Surrogate-model predictions

crystal & theory & remark & ideal work of separation [J m-2] \\
\hline
Rh(100) on MgTe(10$\bar{1}$0) & ML-estimated r2SCAN+rVV10 & this method failed a lab check: work of separation & 1.9 \\